Machine-learning estimates, not calculations

gold(I) iodide (001)/germanium(100) junction
functional: surrogate r²SCAN+rVV10
work of separation (WoS): 0.32 J m⁻²

P63/mmc MoTe2(0001) on Cmcm CaPtO3(001)
functional: surrogate r²SCAN+rVV10
work of separation (WoS): 0.38 J m⁻²

I4/mmm SnF4(001) on I-4 Cu2ZnSnSe4(100)
functional: surrogate r²SCAN+rVV10
work of separation (WoS): 0.38 J m⁻²

iridium(110)/gadolinium aluminate (100) junction
functional: surrogate r²SCAN+rVV10
remark: this method failed a lab check: work of separation
work of separation (WoS): 2.39 J m⁻²

cubic cadmium sulfide (110)/lithium orthotantalate (001) junction
functional: surrogate r²SCAN+rVV10
work of separation (WoS): 0.56 J m⁻²

aluminum(110)/PrCd(111) junction
functional: surrogate r²SCAN+rVV10
work of separation (WoS): 2.08 J m⁻²

cadmium chloride (0001)/BaMg2As2(0001) junction
functional: surrogate r²SCAN+rVV10
work of separation (WoS): 0.23 J m⁻²

NbRh3(111)/monoclinic molybdenum dioxide (100) junction
functional: surrogate r²SCAN+rVV10
work of separation (WoS): 2.74 J m⁻²

Nb2B3(010)/tungsten disilicide (101) junction
functional: surrogate r²SCAN+rVV10
work of separation (WoS): 4.36 J m⁻²

hafnium(0001) bonded to tantalum disilicide (10−11)
functional: surrogate r²SCAN+rVV10
remark: this method has passed no lab check, and failed one on pairs that react
interfacial cleavage energy: 3.92 J m⁻²

R-3c Zr3O(11-23) on P4/nmm TaMoN(001)
functional: surrogate r²SCAN+rVV10
work of separation (WoS): 3.17 J m⁻²

PtIn2(110)/magnesium oxide (100) junction
functional: surrogate r²SCAN+rVV10
remark: this method failed a lab check: work of separation
work of separation (WoS): 0.49 J m⁻²

NiAl(110) on TiO2(001) (anatase structure)
functional: surrogate r²SCAN+rVV10
remark: this method failed a lab check: a work of adhesion's change between two substrates
interfacial cleavage energy: 1.2 J m⁻²

platinum manganese (101)/ruthenium diboride (001) junction
functional: surrogate r²SCAN+rVV10
work of separation (WoS): 3.73 J m⁻²

yttrium nitride (100)/Ca3Ti2O7(100) junction
functional: surrogate r²SCAN+rVV10
work of separation (WoS): 0.86 J m⁻²

SrPd2(100)/ScAl3C3(0001) junction
functional: surrogate r²SCAN+rVV10
remark: this method failed a lab check: work of separation
work of separation (WoS): 2.68 J m⁻²

PaAs2(001)/TmIn3(100) junction
functional: surrogate r²SCAN+rVV10
work of separation (WoS): 1.47 J m⁻²

niobium monoxide (100)/barium hydride chloride (001) junction
functional: surrogate r²SCAN+rVV10
remark: this method failed a lab check: work of separation
work of separation (WoS): 1.06 J m⁻²

P63/mmc Nb2GaC(0001) on Fm-3m NdN(100)
functional: surrogate r²SCAN+rVV10
remark: this method failed a lab check: work of separation
work of separation (WoS): 2.55 J m⁻²

SrTl(110)/Zr5Al3C(10-10) junction
functional: surrogate r²SCAN+rVV10
work of separation (WoS): 1.91 J m⁻²

barium hexafluorosilicate (11-20)/RbTbSe2(10-14) junction
functional: surrogate r²SCAN+rVV10
work of separation (WoS): 0.37 J m⁻²

Hf3AlN(010)/Pm(0001) junction
functional: surrogate r²SCAN+rVV10
work of separation (WoS): 2.83 J m⁻²

tantalum triselenide (001)/SrIn2P2(0001) junction
functional: surrogate r²SCAN+rVV10
remark: this method failed a lab check: work of separation
work of separation (WoS): 1.12 J m⁻²

bismuth diselenide (100)/gold(III) oxide (110) junction
functional: surrogate r²SCAN+rVV10
work of separation (WoS): 1.77 J m⁻²

platinum(110)/silver(111) junction
functional: surrogate r²SCAN+rVV10
work of separation (WoS): 2.93 J m⁻²

P-31m Ta2N(0001) on Pm-3m TiRe(111)
functional: surrogate r²SCAN+rVV10
work of separation (WoS): 5.63 J m⁻²

hexagonal carbon(0001)/La2BiO2(101) junction
functional: surrogate r²SCAN+rVV10
work of separation (WoS): 0.44 J m⁻²

molybdenum diphosphide (111)/titanium monoselenide (10-10) junction
functional: surrogate r²SCAN+rVV10
work of separation (WoS): 1.24 J m⁻²

potassium(110) bonded to molybdenum diboride (01−12)
functional: surrogate r²SCAN+rVV10
remark: this method has passed no lab check, and failed one on pairs that react
interfacial cleavage energy: 1.34 J m⁻²

Pm-3m ZrRh3(110) on I4/mmm TiAl3(112)
functional: surrogate r²SCAN+rVV10
work of separation (WoS): 4.59 J m⁻²

P63/mcm Nb5N6(0001) on Fddd TiGe2(010)
functional: surrogate r²SCAN+rVV10
work of separation (WoS): 2.38 J m⁻²

magnesium heptaboride (001)/AlInN2(100) [wurtzite (11-20)] junction
functional: surrogate r²SCAN+rVV10
work of separation (WoS): 3.2 J m⁻²